Neural-network predictions (not simulated directly):

Crystal  Space group  System  Theory  Result
Sr4TiO6  R-3c  (21-31) surface  ML-r2SCAN  specific surface energy 1.00 J/m2
Ag(111) bonded to Na₂O(111)  -  -  ML-r2SCAN+rVV10 with HSE06 band edges  n-type barrier height 2.49 eV
YBi₃Fe₄O₁₂  Pm, monoclinic  -  ML-r2SCAN+U  effective mass (holes) 1.62 mₑ
BiOBr(001)/cubic GeTe(100) interface  -  -  ML-r2SCAN+rVV10 with HSE06 band edges  valence band lineup (film measured from the substrate) -3.39 eV
Zr₃SnN  Pm-3m, cubic  neutral missing Sn atom (v_Sn), Sn-rich limit  ML-r2SCAN  defect formation energy 2.53 eV
Cd₂In₅Bi₄  P2/m, monoclinic  -  ML-r2SCAN+rVV10  estimated band-gap energy 0.00 eV
AlGaSb₂(110) contacted by ZrAs  -  -  ML-r2SCAN  γ_int 0.88 J/m2
Ba₁₆Zn₃Pd₉Pt₄  P3m1, trigonal  -  ML-r2SCAN  bulk modulus K 26.3 GPa